Machine-learning estimates (not simulated directly):

| Compound | Method | Remark | Result |
|---|---|---|---|
| amorphous Li60Si34Zr6 oxynitride with 34% N | ML-r²SCAN+rVV10 | a learned potential made the glass | Young's modulus 103 GPa |
| 1L-WSSe (Se side down) contacted by Rh (111) | ML-r²SCAN+rVV10 with HSE06 band edges | this method failed a lab check | electron barrier 1.14 eV |